Machine-learning estimates for possibly hypothetical materials

ML-r2SCAN gives Al4RhDy3 (Pmmn, No. 59) a unscreened plasma energy of free electrons of 2.63 eV.
ML-r2SCAN predicts that Ta7B4Te4 (Immm) has a unscreened plasma energy of free electrons of 3.03 eV.